Neural-network predictions for real and hypothetical materials (not first-principles results).

Ba6AlRe2Ag2Au (Cm, #8), V(Au) migration, path: the easiest / ML-r2SCAN on a learned potential's paths / barrier height for migration: 1.5 eV
VPd4Ca (Pmmm, #47) / ML-DFT (r2SCAN) / rigidity modulus: 49 GPa
Mg2ZnCd8 (113) (P4/mmm, #123) / ML-DFT (r2SCAN) / work function Φ: 4.0 eV
ZnSnO3 (R3c, #161), O-site Cl / ML-r2SCAN with HSE06 band edges (remark: further charges may be stable) / (+/0) defect level above the top of the valence band: 3.1 eV
Ni4TiGeO8 (100) (F-43m, #216) / ML-DFT (r2SCAN) / r²SCAN ΔE_ads(H): -0.6 eV
CuZn(110)/Mo-ended A15-structured Mo3Si(001) stack / ML-r2SCAN+rVV10 (remark: this method failed a lab check) / work of separation: 3.2 J/m²
a-SiO2–Al2O3 (98.5 mol% SiO2, 1.5 mol% Al2O3) / ML-hybrid DFT (HSE06) (remark: a learned potential made the glass) / estimated band gap including tail states: 6.3 eV
GaAs/Si1−xGex (x = 0.375), coherently strained to (001)-oriented In0.4375Al0.5625P / ML-HSE06 with spin–orbit coupling (remark: this method failed a lab check) / barrier height for holes going from GaAs to Si0.625Ge0.375: -0.1 eV